# Estimates from a network trained on simulations for materials that may not exist (not calculations)

[ML-r2SCAN with spin–orbit coupling] monoclinic Ag2(NH3)(N5)2 (P21/c): conduction spin splitting = 0.0 meV
[ML-r2SCAN with spin–orbit coupling] triclinic Lu2Sc2Ta3SbO16 (P-1): conduction spin splitting = 0.0 meV
[ML-r2SCAN with spin–orbit coupling] triclinic ZnPdScF7 (P1): conduction spin splitting = 2.0 meV
[ML-r2SCAN with spin–orbit coupling] Rb6La4Y4Se15 (C2/m): conduction spin splitting = 0.0 meV
[ML-r2SCAN with spin–orbit coupling] monoclinic O8Cl16Au2N8Zn (C2/m): conduction spin splitting = 0.0 meV
[ML-r2SCAN with spin–orbit coupling] orthorhombic Li5CoCl8 (Cmmm): conduction spin splitting = 0.0 meV
[ML-r2SCAN with spin–orbit coupling] KZn(HSeO3)2Cl (P2/c): conduction spin splitting = 0.0 meV
[ML-r2SCAN with spin–orbit coupling] rhombohedral Ac2MgTiO6 (R-3): conduction spin splitting = 0.0 meV
[ML-r2SCAN with spin–orbit coupling] orthorhombic K2CdGeSe4 (Fddd): conduction spin splitting = 0.0 meV
[ML-r2SCAN with spin–orbit coupling] monoclinic K4MgU3O12 (Cc): conduction spin splitting = 10.7 meV
[ML-r2SCAN with spin–orbit coupling] monoclinic Li3AlTe3 (P21/c): conduction spin splitting = 0.0 meV
[ML-r2SCAN with spin–orbit coupling] FrBaSbS4 (P21/m): conduction spin splitting = 0.0 meV
[ML-r2SCAN with spin–orbit coupling] orthorhombic NaAgCaCl4 (Imma): conduction spin splitting = 0.0 meV
[ML-r2SCAN with spin–orbit coupling] tetragonal MgCo3S4 (P42/m): conduction spin splitting = 0.0 meV
[ML-r2SCAN with spin–orbit coupling] monoclinic Ca2HgO2Cl2 (C2/m): conduction spin splitting = 0.0 meV
[ML-r2SCAN with spin–orbit coupling] cubic K2PdTeO6 (Fm-3m): conduction spin splitting = 0.0 meV
[ML-r2SCAN with spin–orbit coupling] rhombohedral Rb2Hf2Si2O9 (R-3): conduction spin splitting = 0.0 meV
[ML-r2SCAN with spin–orbit coupling] orthorhombic BaSn2S4 (Pnma): conduction spin splitting = 0.0 meV
[ML-r2SCAN with spin–orbit coupling] triclinic Li14Sn2Te9 (P-1): conduction spin splitting = 0.0 meV
[ML-r2SCAN with spin–orbit coupling] KZr3PdI7Br4 (Pmmm): conduction spin splitting = 0.0 meV
[ML-r2SCAN with spin–orbit coupling] monoclinic CrNbOF9 (P21/c): conduction spin splitting = 0.0 meV
[ML-r2SCAN with spin–orbit coupling] trigonal Sr2F2Te (P-3m1): conduction spin splitting = 0.0 meV
[ML-r2SCAN with spin–orbit coupling] orthorhombic Cs2NaInO3 (Cmme): conduction spin splitting = 0.0 meV
[ML-r2SCAN with spin–orbit coupling] triclinic Be2In2O5 (P-1): conduction spin splitting = 0.0 meV
[ML-r2SCAN with spin–orbit coupling] orthorhombic K5OIBr2 (Immm): conduction spin splitting = 0.0 meV
[ML-r2SCAN with spin–orbit coupling] monoclinic Sr2AlVO6 (C2/m): conduction spin splitting = 0.0 meV
[ML-r2SCAN with spin–orbit coupling] orthorhombic Ra3Ta2O8 (Cmce): conduction spin splitting = 0.0 meV
[ML-r2SCAN with spin–orbit coupling] KCr(SeO4)2 (C2/m): conduction spin splitting = 0.0 meV
[ML-r2SCAN with spin–orbit coupling] monoclinic Mg3(LaO3)2 (C2/m): conduction spin splitting = 0.0 meV
[ML-r2SCAN with spin–orbit coupling] monoclinic Ca2LaPaAs4 (P2/m): conduction spin splitting = 0.0 meV
[ML-r2SCAN with spin–orbit coupling] hexagonal YCo(CO)6 (P63/mmc): conduction spin splitting = 0.0 meV
[ML-r2SCAN with spin–orbit coupling] triclinic C16H11ClOPb (P-1): conduction spin splitting = 0.0 meV